Calculated results with some random noise added

* zinc-blende ZnSe, interstitially diffusing Al [+3]: approximate HSE06 (remark: In r2SCAN a form with the displaced host atom further from the guest, or the host further rearranged, lies up to 0.2 eV below the lowest compact form) activation energy for migration (in all three dimensions) 1.24 eV
* quartz (SiO2) in P3221, complex of a Ga_Si substitution and interstitial Li: approximate HSE06 (remark: Ga_Si–Li_i can rearrange into a lower defect) binding energy of the pair in charge state +1 0.4 eV
* polar orthorhombic HfO2, mobile interstitial Mo with charge +2: approximate HSE06 (remark: If the spin changes on the way, to 2 unpaired electrons, the barrier in r2SCAN could be as low as 2.79 eV; If the spin changes on the way, to 2 unpaired electrons, the barrier in HSE06 could be as low as 2.98 eV) migration barrier (along [1 0 0]) 3.39 eV
* SrTiO3 in I4/mcm, migration of interstitial H, tetragonal, charge +1: approximate r2SCAN migration barrier (in all three dimensions) 0.25 eV
* Al2O3 in R-3c, migration of interstitial Au, corundum, charge -1: approximate HSE06 (remark: In r2SCAN a form with the displaced host atom further from the guest, or the host further rearranged, lies up to 0.1 eV below the lowest compact form) activation energy for migration (in all three dimensions) 1.33 eV
* 4H-SiC in P63mc, complex of O at an interstitial site and Mg occupying one Si site at nearest-neighbour separation: approximate HSE06 binding energy associated with Mg_Si(-2) + O_i(0) → Mg_Si–O_i(-2) 0.14 eV
* rhombohedral LaAlO3, single H interstitial next to interstitial H: approximate HSE06 binding energy when E_F lies at the conduction band's bottom 0.13 eV
* β-Ga2O3, nearest-neighbour configuration of Zr at a site normally held by Ga and Hf on the Ga sublattice: approximate HSE06 binding energy (positive if they attract) (Fermi level at the conduction band's bottom) -0.6 eV